Machine-learning estimates, not calculations

{"formula": "fluorite-type PtIn₂ (111) on top of cubic ScAs (100)", "xc": "surrogate r2SCAN+rVV10", "work of separation per unit area [J/m^2]": 1.04}
{"formula": "Ru (0001) in contact with NiGe (210) (MnP type)", "xc": "surrogate r2SCAN+rVV10", "remark": "this method has passed no lab check, and failed one on pairs that react", "interface separation energy [J/m^2]": 3.43}
{"formula": "AuCu3-type TmIn₃ (110) on top of rhombohedral B₆As (10-11)", "xc": "surrogate r2SCAN+rVV10", "remark": "this method failed a lab check: work of separation", "work of separation per unit area [J/m^2]": 2.66}
{"formula": "Sn(100) on AlN(10−10) (wurtzite structure)", "xc": "surrogate r2SCAN+rVV10", "remark": "this method failed its lab check", "interface separation energy [J/m^2]": 1.23}
{"formula": "trigonal ZrTe₂ (0001) on top of monoclinic HfS₃ (001)", "xc": "surrogate r2SCAN+rVV10", "remark": "this method failed a lab check: work of separation", "work of separation per unit area [J/m^2]": 0.28}
{"formula": "fcc Co (100) on top of orthorhombic CaCl₂ (110)", "xc": "surrogate r2SCAN+rVV10", "remark": "this method failed a lab check: work of separation", "work of separation per unit area [J/m^2]": 0.55}
{"formula": "tetragonal ZrO₂ (101) on top of trigonal SrMg₂N₂ (0001)", "xc": "surrogate r2SCAN+rVV10", "work of separation per unit area [J/m^2]": 1.82}
{"formula": "P4/mcc TaTe4(100) on Cmcm TaB(010)", "xc": "surrogate r2SCAN+rVV10", "work of separation per unit area [J/m^2]": 3.12}
{"formula": "fcc Pd (111) on top of orthorhombic Mo₂C (111)", "xc": "surrogate r2SCAN+rVV10", "work of separation per unit area [J/m^2]": 4.25}
{"formula": "P63/mmc Be(10-11) on Pnma Ca2Ge(001)", "xc": "surrogate r2SCAN+rVV10", "remark": "this method failed a lab check: work of separation", "work of separation per unit area [J/m^2]": 1.59}
{"formula": "cubic YP (100) on top of rhombohedral NaHoS₂ (10-14)", "xc": "surrogate r2SCAN+rVV10", "remark": "this method failed a lab check: work of separation", "work of separation per unit area [J/m^2]": 1.35}
{"formula": "Pbcn Mo2C(010) on P63/mmc NbSe2(0001)", "xc": "surrogate r2SCAN+rVV10", "work of separation per unit area [J/m^2]": 2.06}
{"formula": "tetragonal NbPd₃ (112) on top of AlB2-type YSi₂ (10-11)", "xc": "surrogate r2SCAN+rVV10", "work of separation per unit area [J/m^2]": 2.99}
{"formula": "Ag (111) in contact with WB (110) (α-MoB type)", "xc": "surrogate r2SCAN+rVV10", "remark": "this method has passed no lab check, and failed one on pairs that react", "interface separation energy [J/m^2]": 2.2}
{"formula": "P63/mmc Cd(0001) on P63/m Si3N4(10-10)", "xc": "surrogate r2SCAN+rVV10", "remark": "this method failed a lab check: work of separation", "work of separation per unit area [J/m^2]": 1.4}
{"formula": "face-centered cubic Ag (100) on top of cubic Xe (110)", "xc": "surrogate r2SCAN+rVV10", "remark": "this method failed a lab check: work of separation", "work of separation per unit area [J/m^2]": 0.22}
{"formula": "hexagonal Zr (0001) on top of trigonal Ti₃O (0001)", "xc": "surrogate r2SCAN+rVV10", "work of separation per unit area [J/m^2]": 3.89}
{"formula": "hexagonal Pt₂Si₃ (0001) on top of cubic SrTiO₃ (100)", "xc": "surrogate r2SCAN+rVV10", "remark": "this method failed a lab check: work of separation", "work of separation per unit area [J/m^2]": 1.42}
{"formula": "orthorhombic ScAlN₂ (100) [wurtzite (11-20)] on top of tetragonal PtS (110)", "xc": "surrogate r2SCAN+rVV10", "work of separation per unit area [J/m^2]": 1.9}
{"formula": "zinc-blende BeTe (110) on top of orthorhombic BaAu₂P₄ (001)", "xc": "surrogate r2SCAN+rVV10", "work of separation per unit area [J/m^2]": 0.55}
{"formula": "chalcopyrite CuBS₂ (101) on top of orthorhombic Si₂N₂O (110)", "xc": "surrogate r2SCAN+rVV10", "work of separation per unit area [J/m^2]": 1.13}
{"formula": "cubic ScPt₃ (100) on top of monoclinic As₂Te₃ (100)", "xc": "surrogate r2SCAN+rVV10", "remark": "this method failed a lab check: work of separation", "work of separation per unit area [J/m^2]": 1.79}
{"formula": "CsCl-type NdCd (100) on top of bcc K (110)", "xc": "surrogate r2SCAN+rVV10", "work of separation per unit area [J/m^2]": 0.7}
{"formula": "cubic Ir (100) on top of cubic LaPd₃ (111)", "xc": "surrogate r2SCAN+rVV10", "work of separation per unit area [J/m^2]": 3.73}
{"formula": "fcc Pd (100) on top of rhombohedral ZnSnF₆ (11-20)", "xc": "surrogate r2SCAN+rVV10", "remark": "this method failed a lab check: work of separation", "work of separation per unit area [J/m^2]": 0.71}
{"formula": "tetragonal BaWO₄ (112) on top of tetragonal Si₃Ge (110) [diamond structure (100)]", "xc": "surrogate r2SCAN+rVV10", "work of separation per unit area [J/m^2]": 0.97}
{"formula": "trigonal CaMg₂N₂ (0001) on top of brownmillerite Ba₂In₂O₅ (100)", "xc": "surrogate r2SCAN+rVV10", "work of separation per unit area [J/m^2]": 1.53}
{"formula": "CoAl (110) in contact with YTaO₄ (010) (M′-fergusonite type)", "xc": "surrogate r2SCAN+rVV10", "remark": "this method failed a lab check: a work of adhesion's change between two substrates", "interface separation energy [J/m^2]": 0.83}
{"formula": "cubic ScS (100) on top of cubic antiperovskite K₃AuO (100)", "xc": "surrogate r2SCAN+rVV10", "remark": "this method failed a lab check: work of separation", "work of separation per unit area [J/m^2]": 0.39}
{"formula": "hexagonal Li₃As (10-10) on top of wurtz-stannite Cu₂HgSiSe₄ (010)", "xc": "surrogate r2SCAN+rVV10", "work of separation per unit area [J/m^2]": 0.48}
{"formula": "hexagonal Zr (0001) on top of cubic LaPt₂ (111)", "xc": "surrogate r2SCAN+rVV10", "work of separation per unit area [J/m^2]": 3.27}
{"formula": "orthorhombic Ag₂O₃ (010) on top of orthorhombic KAuO₂ (001)", "xc": "surrogate r2SCAN+rVV10", "work of separation per unit area [J/m^2]": 0.84}